formula & space group & system & theory & remark & result \\
\hline
Er4GeS2 & Cmcm & S migration by the interstitial mechanism, path: the easiest & ML-r²SCAN on a learned potential's paths & - & E$_{m}$ 1.3 eV \\
Fe$_{6}$Ni$_{5}$Pd & Cmmm & - & ML-r2SCAN & - & ħω_p 6.4 eV \\
β-Al$_{0.25}$In$_{0.25}$Ga$_{1.5}$O$_{3}$/β-(Al$_{0.625}$Ga$_{0.375}$)$_{2}$O$_{3}$ heterostructure on a (001) β-Ga$_{2}$O$_{3}$ substrate & - & - & an ML model of a dielectric-dependent hybrid + spin-orbit coupling & this method failed a lab check & conduction-band offset (β-Al$_{1.25}$Ga$_{0.75}$O$_{3}$ minus β-Al$_{0.25}$In$_{0.25}$Ga$_{1.5}$O$_{3}$) 1.1 eV \\
Ba3Y2Ta2O11 & C2 & at 300 K & ML-r2SCAN & - & isotopically pure κ$_{ph}$ 2.1 W/m-K \\
amorphous Al64Y36 oxynitride with 35% N & - & - & ML-r²SCAN+rVV10 & a learned potential made the glass & density 4.0 g/cc \\
K$_{3}$Po$_{3}$Sn & P2$_{1}$/c & - & ML-DD-r²SCANH with spin-orbit coupling & - & estimated bandgap energy 1.6 eV \\
O$_{13}$P$_{4}$Pb$_{3}$ & P$\bar{1}$ & - & ML-HSE06 & - & estimated bandgap energy 5.5 eV \\
GeO$_{5}$Y$_{2}$ & C2/c & - & ML-r2SCAN & - & conduction-band effective mass 0.5 m_e \\
As$_{2}$Hf$_{2}$LaP$_{2}$Sc & P3m1 & - & ML-r²SCAN+rVV10 & - & estimated bandgap energy 0.0 eV \\
Au$_{10}$B$_{6}$Ga$_{4}$O$_{5}$ (1 0 1) & I4/mmm & - & ML-r²SCAN+rVV10 & - & work function Φ 5.1 eV \\
Cl$_{3}$PbTl & R3c & - & ML-HSE06 & - & estimated bandgap energy 4.0 eV \\
AlSn deposited on amorphous HfO$_{2}$, with 2 interfacial O atoms per nm² & - & - & ML-r2SCAN & a learned potential made the glass & unrelaxed work of separation 2.4 J m⁻² \\
Ni$_{12}$Pd$_{7}$Sb$_{2}$Zn$_{4}$ & Pm & - & ML-PBEsol & - & electrical resistivity at 300 K 18 μΩ-cm \\
Mg2MnWN4 & P3m1 & neutral Mn vacancy, Mn-rich & ML-r2SCAN & - & energy of formation 2.1 eV \\
As$_{2}$MoTe$_{2}$ & P$\bar{3}$m1 & - & ML-r²SCAN+rVV10 & - & E$_{form}$ -0.2 eV per atom \\
amorphous Ti$_{0.86}$Zn$_{0.14}$O$_{1.86}$ & - & - & ML-r²SCAN+rVV10 & a learned potential made the glass & ΔE$_{form}$ -3.1 eV per atom \\
Ni$_{2}$Ga$_{3}$/Si(111) metal-semiconductor junction & - & - & ML-r2SCAN & - & interface energy 0.8 J m⁻² \\
amorphous Sn$_{0.33}$Ga$_{0.28}$Al$_{0.23}$Zn$_{0.16}$O$_{1.585}$ & - & - & ML-r²SCAN+rVV10 & a learned potential made the glass & modulus of elasticity in tension 127 GPa \\
CoCuF$_{12}$Hg$_{2}$K$_{2}$ (11$\bar{2}$2) & P312 & from the bulk band edges & ML-HSE06 & - & valence band maximum below the vacuum level 9.1 eV \\
SrMnO3 & Cmcm & (130) surface & ML-RPBE & - & RPBE ΔE$_{ads}$(*S) 0.0 eV \\
interface between AgMg(110) and rock salt-type TaN(110) & - & - & ML-r²SCAN+rVV10 & this method failed a lab check & ideal work of separation 2.6 J m⁻² \\
amorphous As$_{79}$Ge$_{21}$ & - & - & ML-r²SCAN+D3 & a learned potential made the glass & energy of formation per atom 0.0 eV per atom \\
Th3Sn2P6Ru6 & P-421m & - & ML-r²SCAN, quasi-harmonic to first order & - & average linear CTE at room temperature (r2SCAN) 8 ppm/°C \\
AlBa$_{2}$Bi$_{4}$GaY$_{5}$ & Cm & - & ML-r²SCAN+rVV10 & - & ħω_p 1.6 eV \\